Surrogate-model predictions

crystal, symmetry, case, theory, remark, result
Si, -, Na–O complex (Naᵢ–O_Si), ML-predicted HSE, -, binding energy (positive if they attract) (O_Si(-1) + Na_i(+1) → O_Si–Na_i(0)) 1.33 eV
monoclinic HfO2, P21/c, Ba on Hf's site next to interstitial Fe, ML-estimated HSE, -, binding energy (positive if they attract) (Fermi level at the host's own trapped hole's level) -0.28 eV
2H-WSe₂, "P6₃/mmc, No. 194", Sn–Cl complex (SnW–ClSe), ML-estimated HSE, -, binding energy (positive if they attract) (Cl_Se(+1) + Sn_W(-1) → Cl_Se–Sn_W(0)) 0.89 eV
Ga1 N1, -, C–Ba complex (CN–BaGa), ML-HSE, -, binding energy (positive if they attract) (Ba_Ga(+1) + C_N(+3) → Ba_Ga–C_N(+4)) 3.05 eV
Al1 N1, -, Nb–Ca complex (NbAl–CaAl), estimated HSE, -, binding energy (positive if they attract) (Fermi level at the conduction band's bottom) -0.12 eV
4H-SiC, -, Pd–O complex (PdC–OC), estimated HSE, -, binding energy (positive if they attract) (O_C(+2) + Pd_C(+1) → O_C–Pd_C(+3)) -0.36 eV
orthorhombic N2 O1 Si2, "Cmc2₁, No. 36", N–Be complex (NO–BeSi), estimated HSE, -, binding energy (positive if they attract) (Fermi level at mid-gap) -1.15 eV
corundum (Al₂O₃), -, Cr–Fe complex (Crᵢ–Fe_Al), surrogate HSE, -, binding energy (positive if they attract) (Fe_Al(0) + Cr_i(+1) → Fe_Al–Cr_i(+1)) 1.25 eV
α-quartz SiO₂, "P3₂21, No. 154", S–P complex (SO–PSi), estimated HSE, shallow levels aren't counted, transition level below conduction band (+1/-1) 2.23 eV
hafnon (HfSiO₄), -, H–Mn complex (Hᵢ–Mn_Si), estimated HSE, shallow levels aren't counted, transition level above valence band (+3/+2) 0.18 eV
cubic C, "Fd3̄m, No. 227", Sc-vacancy complex (VC–ScC), ML-HSE, shallow levels aren't counted, transition level above valence band (0/-1) 1.78 eV
c-BN, -, F–Al complex (FN–AlB), ML-predicted HSE, shallow levels aren't counted, transition level above valence band (+1/0) 3.56 eV
tetragonal O2 Ti1, "I4₁/amd, No. 141", "diffusion of interstitial Ni, anatase, 3+ charge state", surrogate r²SCAN, -, migration barrier 0.86 eV
monoclinic ZrO2, P21/c, Be on Zr's site next to interstitial O, ML-predicted HSE, -, binding energy (positive if they attract) (Be_Zr(0) + O_i(+1) → Be_Zr–O_i(+1)) 1.94 eV
rhombohedral F1 O1 Y1, "R3̄m, No. 166", "diffusion of interstitial W, rhombohedral, 2+ charge state", surrogate r²SCAN, -, migration barrier 1.88 eV
α-quartz GeO₂, -, S–N complex (SO–NO), ML-HSE, -, binding energy (positive if they attract) (Fermi level at the host's own trapped hole's level) 0.14 eV
monoclinic ordered Hf₀.₅Zr₀.₅O₂, "Pc, No. 7", "Cr–Zn complex (Crᵢ–Zn_Hf), alloy with ordered site occupancy", ML-estimated HSE, shallow levels aren't counted, transition level above valence band (+4/+2) 1.07 eV
tetragonal O3 Sr1 Ti1, "I4/mcm, No. 140", "diffusion of interstitial W, tetragonal, 3+ charge state", estimated r²SCAN, -, migration barrier 2.2 eV
β-Ga2O3, C2/m, vacancy of Ga next to a vacancy of Ga, ML-predicted HSE, shallow levels aren't counted, transition level above valence band (-4/-5) 2.89 eV
Cu2O, Pn-3m, "Cr migration by the interstitial mechanism, cuprite, charge +3", estimated r²SCAN, -, migration barrier 0.77 eV
zinc-blende SiGe, F-43m, "B on Ge's site next to F on Ge's site, an ordered alloy", ML-HSE, -, binding energy (positive if they attract) (Fermi level at mid-gap) 0.41 eV
As1 Ga1, -, Cr–vacancy complex (Crᵢ–V_Ga), ML-estimated HSE, shallow levels aren't counted, transition level above valence band (-1/-2) 1.11 eV
Mg1 O1, -, Li–Al complex (Liᵢ–Al_Mg), surrogate HSE, shallow levels aren't counted, transition level above valence band (+2/0) 6.33 eV
hexagonal Be1 O1, "P6₃mc, No. 186", "vacancy-assisted diffusion of substitutional S on O sites, wurtzite, neutral charge state", ML-predicted r²SCAN, -, migration barrier 5.13 eV
Ge, -, C–P complex (Cᵢ–P_Ge), surrogate HSE, -, binding energy (positive if they attract) (P_Ge(+1) + C_i(0) → P_Ge–C_i(+1)) 0.57 eV
bixbyite Y₂O₃, -, Nb–Cd complex (NbY–CdY), ML-estimated HSE, -, binding energy (positive if they attract) (between neutral defects) 3.69 eV
In1 P1, -, vacancy–Sc complex (VP–ScIn), estimated HSE, -, binding energy (positive if they attract) (between neutral defects) 0.24 eV
TiN, Fm-3m, "Ag migration by the vacancy mechanism, rock-salt, on N's site, paired with a vacancy of N", ML-r²SCAN, -, migration barrier 3.63 eV
cassiterite (SnO₂), -, vacancy–C complex (VSn–CO), estimated HSE, shallow levels aren't counted, transition level above valence band (+2/0) 2.5 eV
cubic In₂O₃, -, Fe–C complex (Feᵢ–C_O), estimated HSE, -, binding energy (positive if they attract) (C_O(+2) + Fe_i(0) + 2 e⁻ → C_O–Fe_i(0)) 1.06 eV
CuAu-I ordered In₀.₅Ga₀.₅As, "P4̄m2, No. 115", "Zn–Ti complex (ZnIn–TiIn), alloy with ordered site occupancy", ML-HSE, -, binding energy (positive if they attract) (Ti_In(+1) + Zn_In(-1) → Ti_In–Zn_In(0)) 0.25 eV
molybdenite (MoS₂), "P6₃/mmc, No. 194", Nb–K complex (NbMo–KMo), ML-HSE, shallow levels aren't counted, transition level above valence band (-2/-3) 1.2 eV